Surrogate-model predictions

ML-r2SCAN+rVV10 run on film of titanium disilicide (001) (Fddd) on monoclinic magnesium metavanadate (001) (remark: this method failed a lab check: work of separation) finished: work of separation = 1.35 J/m²
ML-r2SCAN+rVV10 run on film of orthorhombic ditungsten carbide (101) on cubic Ti3InN(111) finished: work of separation = 4.53 J/m²
ML-r2SCAN+rVV10 run on film of cubic iridium(111) on tungsten(110) (Pm-3n) finished: work of separation = 5.93 J/m²
ML-r2SCAN+rVV10 run on film of hexagonal osmium(0001) on hexagonal nickel arsenide (10-11) finished: work of separation = 3.4 J/m²
ML-r2SCAN+rVV10 run on P-6m2 WC(10-10) on Pm-3m Ti3AlN(110) finished: work of separation = 5.29 J/m²
ML-r2SCAN+rVV10 run on indium(101)/N-terminated ditantalum nitride (0001) (ε-Fe2N structure) interface (remark: this method has passed no lab check, and failed one on pairs that react) finished: work of separation = 1.13 J/m²
ML-r2SCAN+rVV10 run on P21/c NdS2(100) on Fm-3m MgO(100) finished: work of separation = 0.59 J/m²
ML-r2SCAN+rVV10 run on strontium(001)/platinum silicide (210) (MnP structure) interface (remark: this method has passed no lab check, and failed one on pairs that react) finished: work of separation = 2.18 J/m²
ML-r2SCAN+rVV10 run on film of trigonal silver subfluoride (01-11) on orthorhombic YGe3(010) finished: work of separation = 2.85 J/m²
ML-r2SCAN+rVV10 run on film of tetragonal NbRu(101) on hexagonal titanium monoselenide (10-10) finished: work of separation = 2.53 J/m²
ML-r2SCAN+rVV10 run on film of tetragonal ruthenium dioxide (100) on hexagonal carbon(0001) finished: work of separation = 0.38 J/m²
ML-r2SCAN+rVV10 run on Pm-3m TmAu(110) on P2/c InNbO4(010) (remark: this method failed a lab check: work of separation) finished: work of separation = 2.39 J/m²
ML-r2SCAN+rVV10 run on Pt3Sn(111) on Ta-ended TaN(10−12) (tungsten carbide structure) (remark: this method has passed no lab check, and failed one on pairs that react) finished: work of separation = 4.46 J/m²
ML-r2SCAN+rVV10 run on ruthenium aluminide (110)/Sn-terminated strontium stannate (010) (orthorhombic perovskite structure) interface (remark: this method failed a lab check: a work of adhesion's change between two substrates) finished: work of separation = 2.43 J/m²
ML-r2SCAN+rVV10 run on Pn-3m Cu2O(110) on Pnnm CaCl2(110) finished: work of separation = 0.64 J/m²
ML-r2SCAN+rVV10 run on film of hexagonal erbium(10-11) on tetragonal lanthanum oxytelluride (103) (remark: this method failed a lab check: work of separation) finished: work of separation = 1.52 J/m²
ML-r2SCAN+rVV10 run on film of tetragonal dihafnium silicide (101) on cubic gold(111) finished: work of separation = 3.44 J/m²
ML-r2SCAN+rVV10 run on Fm-3m PtIn2(111) on Pm-3m TiRe(110) finished: work of separation = 2.73 J/m²
ML-r2SCAN+rVV10 run on Fd-3m Ge(110) on F-43m BeTe(110) finished: work of separation = 1.59 J/m²
ML-r2SCAN+rVV10 run on film of silicon carbide (110) (F-43m) on rhombohedral CuRhO2(01-12) finished: work of separation = 3.31 J/m²
ML-r2SCAN+rVV10 run on film of cubic BaMoO3(100) on cubic tantalum(100) finished: work of separation = 4.02 J/m²
ML-r2SCAN+rVV10 run on film of cubic aluminum antimonide (111)A on trigonal MgBe2N2(0001) finished: work of separation = 0.57 J/m²
ML-r2SCAN+rVV10 run on film of cubic LaMg3(110) on cubic zirconium dodecaboride (110) finished: work of separation = 3.96 J/m²
ML-r2SCAN+rVV10 run on lead(001)/niobium carbide (001) (rock salt structure) interface (remark: this method has passed no lab check, and failed one on pairs that react) finished: work of separation = 0.91 J/m²